Calculated results with some random noise added

rutile SnO2 (P42/mnm), diffusion of interstitial F, singly positive; approximate DFT-HSE06; migration barrier (along [1 1 0]) 1.99 eV
zinc-blende ZnTe (F-43m), diffusion of interstitial Sn, doubly positive; approximate DFT-HSE06; migration barrier (in all three dimensions) 0.89 eV
garnet Al5Y3O12 (Ia-3d), diffusion of interstitial Cl, singly negative; approximate DFT-HSE06 (remark: In r2SCAN a form with the displaced host atom further from the guest, or the host further rearranged, lies up to 0.7 eV below the lowest compact form); migration barrier (along [1 -1 1]) 1.78 eV
fcc Rh (Fm-3m), vacancy-mediated Re diffusion on the Rh sublattice; approximate DFT-r2SCAN; migration barrier (in all three dimensions) 2.54 eV